Approximate values from a learned model (not simulated directly)

ML-DFT-HSE06 gives neutral Va_O in rhombohedral AgHg2AlO4 (R-3m, No. 166) (O-rich) a defect formation enthalpy ΔHf of 1.96 eV.
ML-DFT-PBEsol predicts that neutral Va_O in monoclinic Ca2Sc5O9 (C2/m, No. 12) (O-rich) has a defect formation enthalpy ΔHf of 6.73 eV.
ML-DFT-r2SCAN predicts that a neutral In vacancy in Sc2Pt4In3 (Cmce) (In-rich) has a defect formation enthalpy ΔHf of 1.43 eV.
ML-DFT-r2SCAN predicts that neutral Va_B in tetragonal YMnCoB2 (I-4m2, No. 119) (B-rich) has a defect formation enthalpy ΔHf of 2.26 eV.
ML-DFT-PBEsol gives neutral Va_O in monoclinic SrTl4OsO9 (P2/m, No. 10) (O-rich) a defect formation enthalpy ΔHf of 1.00 eV.
ML-DFT-r2SCAN gives neutral Va_Cu in orthorhombic Sr2Mn2Cu2SnSb3 (Amm2, No. 38) (Cu-rich) a defect formation enthalpy ΔHf of 0.17 eV.
ML-r²SCAN+rVV10 predicts that a neutral Cd vacancy in PrCd3P3 (P63/mmc) (Cd-rich) has a defect formation enthalpy ΔHf of 1.68 eV.
ML-DFT-r2SCAN gives neutral Va_Si in monoclinic Sc3AgSi3 (C2/m, No. 12) (Si-rich) a defect formation enthalpy ΔHf of 2.08 eV.
ML-DFT-r2SCAN predicts that a neutral Ru vacancy in SrRuO3 (P63/mmc) (Ru-rich) has a defect formation enthalpy ΔHf of 1.33 eV.
ML-DFT-r2SCAN gives neutral Va_Co in orthorhombic Zr2CoN (Cmcm, No. 63) (Co-rich) a defect formation enthalpy ΔHf of 1.05 eV.
ML-DFT-r2SCAN gives neutral Va_Cu in hexagonal MgCuIn (P-62m, No. 189) (Cu-rich) a defect formation enthalpy ΔHf of 0.28 eV.
ML-DFT-r2SCAN predicts that neutral Va_O in triclinic Na7Nb12O24 (P-1, No. 2) (O-rich) has a defect formation enthalpy ΔHf of 5.40 eV.
ML-DFT-r2SCAN gives neutral Va_Zn in tetragonal LiZn2SmSe4 (I-42m, No. 121) (Zn-rich) a defect formation enthalpy ΔHf of 3.19 eV.
ML-DFT-r2SCAN gives neutral Va_Cu in tetragonal Cu2HgSnSe4 (I-42m, No. 121) (Cu-rich) a defect formation enthalpy ΔHf of 0.41 eV.
ML-DFT-r2SCAN gives neutral Va_N in orthorhombic InAlN2 (Pmc2_1, No. 26) (N-rich) a defect formation enthalpy ΔHf of 2.63 eV.
ML-DFT-r2SCAN gives neutral Va_Ir in cubic GaIr2 (Fd-3m, No. 227) (Ir-rich) a defect formation enthalpy ΔHf of 0.83 eV.
ML-r²SCAN+rVV10 predicts that neutral Va_Se in triclinic TeSe (P-1, No. 2) (Se-rich) has a defect formation enthalpy ΔHf of 0.85 eV.
ML-r²SCAN+U gives neutral Va_Sc in rhombohedral BiNiSc2O6 (R3, No. 146) (Sc-rich) a defect formation enthalpy ΔHf of 9.97 eV.
ML-DFT-r2SCAN predicts that neutral Va_Pd in orthorhombic MgAl3Zn3SnPd8 (Imm2, No. 44) (Pd-rich) has a defect formation enthalpy ΔHf of 1.18 eV.
ML-DFT-r2SCAN predicts that neutral Va_Ga in tetragonal Mg2GaSbO6 (I4/m, No. 87) (Ga-rich) has a defect formation enthalpy ΔHf of 9.90 eV.
ML-r²SCAN+rVV10 gives neutral Va_Ga in hexagonal gallium(II) oxide (P6_3/mmc, No. 194) (Ga-rich) a defect formation enthalpy ΔHf of 4.88 eV.
ML-r²SCAN+U gives neutral Va_O in triclinic Rb6NiSi2O8 (P-1, No. 2) (O-rich) a defect formation enthalpy ΔHf of 5.39 eV.
ML-DFT-r2SCAN gives neutral Va_Sr in monoclinic Sr5Si4 (C2/m, No. 12) (Sr-rich) a defect formation enthalpy ΔHf of 1.58 eV.
ML-DFT-r2SCAN gives a neutral O vacancy in Cd6Si3S4O8 (C2/c) (O-rich) a defect formation enthalpy ΔHf of 4.48 eV.
ML-r²SCAN+rVV10 predicts that neutral Va_Ag in rhombohedral AgAl5S8 (R-3m, No. 166) (Ag-rich) has a defect formation enthalpy ΔHf of 0.26 eV.
ML-r²SCAN+U predicts that neutral Va_La in monoclinic La2W2O9 (P2_1/c, No. 14) (La-rich) has a defect formation enthalpy ΔHf of 13.48 eV.
ML-DFT-r2SCAN predicts that a neutral Te vacancy in CsRbPdTeO5 (Pmmn) (Te-rich) has a defect formation enthalpy ΔHf of 6.47 eV.
ML-DFT-r2SCAN predicts that neutral Va_Ta in rhombohedral TaNb6Ni6 (R-3m, No. 166) (Ta-rich) has a defect formation enthalpy ΔHf of 2.84 eV.
ML-r²SCAN+rVV10 gives neutral Va_Te in orthorhombic CdAlBiTe (Pca2_1, No. 29) (Te-rich) a defect formation enthalpy ΔHf of 2.71 eV.
ML-DFT-r2SCAN predicts that a neutral Sr vacancy in SrB2C2 (P4/mbm) (Sr-rich) has a defect formation enthalpy ΔHf of 4.24 eV.
ML-DFT-r2SCAN gives a neutral O vacancy in AgBS2O8 (P4/ncc) (O-rich) a defect formation enthalpy ΔHf of 2.16 eV.
ML-DFT-r2SCAN predicts that neutral Va_Sc in orthorhombic ScWGe2 (Pnnm, No. 58) (Sc-rich) has a defect formation enthalpy ΔHf of 2.95 eV.